ML-r²SCAN+D3 gives Si$_4$As$_{13}$Se$_{83}$ glass (at.%) (remark: a learned potential made the glass) a predicted gap without tail states of 1.66 eV.
ML-HSE06 with spin–orbit coupling gives In$_x$Ga$_{1-x}$As (x = 0.5)/Al$_{0.4375}$Ga$_{0.5625}$As$_{0.25}$Sb$_{0.75}$, strained to GaSb (110) (remark: this method failed a lab check) a VBM of In$_{0.5}$Ga$_{0.5}$As relative to Al$_{0.4375}$Ga$_{0.5625}$As$_{0.25}$Sb$_{0.75}$ of -0.21 eV.